Surrogate-model predictions for materials that may not exist (not simulated directly)

With ML-RPBE, we obtain for a (102)-oriented surface of TiC in Fmm2, No. 42 an E$_{ads}$(Cl) from RPBE of -1.1 eV. Calculations on silicon-phosphorus glass (74 at.% Si and 26 at.% P) with ML-DFT (r2SCAN) (remark: a learned potential made the glass; the modulus is about 15% above a fully relaxed glass's) yield a Young's modulus of 85 GPa. Calculations on CsY(CO3)F2 in Pnma with ML-DFT (r2SCAN) yield a modulus of elasticity in shear of 21 GPa. With ML-r2SCAN+rVV10, we obtain for a RhSi (100)/CsPbF$_{3}$ (100) stack (remark: this method failed a lab check) a work of interfacial separation of 0.7 J/m^2. With ML-r2SCAN+rVV10, we obtain for Cs$_{7}$Cd$_{3}$I$_{13}$ in I4/mcm, No. 140 (remark: without LO-TO splitting) a highest-frequency Γ mode without LO–TO splitting of 162 cm-1. Calculations on TiAl3 on GaN(0001) with ML-DFT (r2SCAN) yield a specific interface energy γ$_{i}$ of -0.9 J/m^2. With ML-r2SCAN+rVV10, we obtain for Sc$_{2}$MnAlBi in P1, No. 1 an estimated band gap E$_{g}$ of 0.0 eV. Calculations on a film of CoAl (111) on LaOS (110) with ML-r2SCAN+rVV10 with HSE06 band edges (remark: this method failed a lab check) yield a Schottky barrier Φ$_{n}$ of 1.7 eV. With ML-DFT (r2SCAN), we obtain for Hf$_{5}$Zr$_{21}$C$_{14}$N$_{9}$ in R$\bar{3}$m, No. 166 (remark: without LO-TO splitting) a highest-frequency Γ mode without LO–TO splitting of 678 cm-1. Calculations on Fe(NO$_{3}$)$_{2}$ in Pa$\bar{3}$, No. 205 with ML-r2SCAN+U+rVV10 yield an incompressibility of 43 GPa. With ML-DFT (r2SCAN), we obtain for the a-SiO$_{2}$/a-HfO$_{2}$ heterostructure with a ternary oxide interlayer of 75 cation% Ce and 25 cation% Nd (remark: a learned potential made the glass; this method failed a lab check; the HfO2 is largely crystalline) a threshold-voltage change (ΔV$_{TH}$) of -0.49 V. With ML-r2SCAN+rVV10 with HSE06 band edges, we obtain for the LaInO$_{3}$ (001)–Ba (110) interface a Schottky barrier Φ$_{n}$ of 0.7 eV. Calculations on NaNbGe$_{10}$Te$_{14}$ in Cmc2$_{1}$, No. 36 with ML-DFT (r2SCAN) yield an estimated band gap E$_{g}$ of 0.3 eV. Calculations on KBiHfO$_{4}$ in P2$_{1}$/c, No. 14 with ML-r2SCAN+rVV10 yield an estimated band gap E$_{g}$ of 3.1 eV. Calculations on ScCoSi in P1, No. 1 with ML-DFT (r2SCAN) yield an enthalpy of formation of -0.7 eV/atom. With ML-DFT (r2SCAN), we obtain for Be in Co at 600 K a free energy of solute segregation to grain boundaries of -0.3 eV.